Q: What does ML-r²SCAN+rVV10 give for VSeF (C2/m)?
A: The ω_p,max is 2.0 eV.

Q: What does ML-r2SCAN give for Fe4MgGa2 (R-3m)?
A: The ω_p,max is 5.5 eV.

Q: What does ML-r2SCAN give for HfNi2Pd (P4/mmm)?
A: The ω_p,max is 2.6 eV.

Q: What does ML-r2SCAN give for ScRuMo (Pnma)?
A: The ω_p,max is 4.4 eV.

Q: What does ML-r²SCAN+rVV10 give for PdPtBi6 (R-3)?
A: The ω_p,max is 5.1 eV.

Q: What does ML-r2SCAN give for Nb2Pd9Ga (P4/mmm)?
A: The ω_p,max is 2.8 eV.

Q: What does ML-r2SCAN give for Y3Sc10Zn12Fe2Ir3 (R-3m)?
A: The ω_p,max is 2.4 eV.

Task: estimate the ML-r2SCAN result for Sc3Ta2Ti15Fe6Hg18 (Immm).
Answer: ω_p,max 2.7 eV